These calculated values have been blurred a little, so none is exact

According to approximate HSE06, the +2 state of Zr(i) in InGaAs2 (P-4m2) (ordered zinc-blende) has an energy barrier for diffusion (excluding formation) (within the (0 0 1) plane) of 1.38 eV. At the approximate r2SCAN level, interstitial Ni diffusion in CdTe (F-43m) (zinc-blende, charge +1, unpaired electrons: 1) (remark: The search reached its limit of time before it had tried every likely hop, so a lower path is likelier than usual) shows a migration barrier (in all three dimensions) of 0.33 eV. At the approximate HSE06 level, Ge on interstitial sites in the +2 charge state in Si3N4 (β-phase) shows a rate-limiting migration barrier (along [0 0 1]) of 0.23 eV. According to approximate r2SCAN, interstitial Ta carrying total charge +4 in SiC (3C, unpaired electrons: 1) has a migration barrier (in all three dimensions) of 2.43 eV. According to approximate r2SCAN, the interstitial Ti atom carrying total charge +2 in YOF (R-3m) (rhombohedral, unpaired electrons: 2) (remark: 1 of the search's elastic bands or relaxations gave no result, which could hide a lower path; r2SCAN's barrier changed by +0.44 eV from the smaller supercell to the larger, so it may not be converged in the cell's size; In r2SCAN the search met a form with two or more host atoms on other elements' sites, 3.8 eV under the path's top) has a migration energy (within the (0 0 1) plane) of 4.83 eV. According to approximate r2SCAN, H_int [+1] in GaP (F-43m) (zinc-blende) has an activation energy for migration (in all three dimensions) of 0.9 eV. At the approximate r²SCAN level, migration of the vanadium interstitial in orthorhombic disilicon dinitride oxide (q=+2, unpaired electrons: 3) shows a migration barrier along [0 0 1] of 0.54 eV. At the approximate r2SCAN level, Ag(Ta) diffusing via V(Ta) in TaN (P-6m2) (WC-type) shows a diffusion barrier (within the (0 0 1) plane) of 2.91 eV. According to approximate r2SCAN, Mo_int in charge state +4 in wurtzite ZnO (unpaired electrons: 2) (remark: In r2SCAN a form with the displaced host atom further from the guest, or the host further rearranged, lies up to 0.8 eV below the lowest compact form) has a migration barrier (within the (0 0 1) plane) of 1.1 eV. At the approximate HSE06 level, B migration by the interstitial mechanism in MoS2 (P63/mmc) (bulk 2H, charge +1) shows a diffusion barrier (within the (0 0 1) plane) of 0.3 eV. At the approximate HSE06 level, manganese migration by the interstitial mechanism in GeO2 (P42/mnm) (rutile, charge +1, unpaired electrons: 4) (remark: At the lowest form or the saddle a carrier is only weakly bound, and spreads over much of the supercell) shows an energy barrier for diffusion (excluding formation) (along [0 0 1]) of 0.21 eV. At the approximate r2SCAN level, the -1 state of diffusing Cl interstitials in MgO (Fm-3m) (rock-salt) shows a migration energy (in all three dimensions) of 0.98 eV. At the approximate r2SCAN level, the -1 state of mobile interstitial Cl in litharge-type SnO shows a migration barrier (within the (0 0 1) plane) of 0.02 eV. According to approximate HSE06, the +2 state of interstitial Mo atoms in HfSiO4 (I41/amd) (zircon-type, unpaired electrons: 2) has a diffusion barrier (along [0 0 1]) of 0.97 eV. At the approximate HSE06 level, interstitial S in the -2 charge state in α-quartz SiO2 shows a migration enthalpy (along [0 0 1]) of 0.55 eV. According to approximate HSE06, the +2 state of Ti in interstitial configuration in Y2O3 (bixbyite, unpaired electrons: 2) has a diffusion barrier (in all three dimensions) of 2.55 eV.